# ML estimates

ML-r²SCAN run on RbLa3Hf4Nb2Te2O24 (P-3) finished: E_form = -2.97 eV per atom
ML-HSE06 run on Sn3O2F6 (C2/c) finished: E_form = -2.22 eV per atom
ML-r²SCAN run on Os4Ir5 (I4/mmm) finished: E_form = 0.00 eV per atom
ML-r²SCAN run on CaZr4O4 (P2/m) finished: E_form = -2.62 eV per atom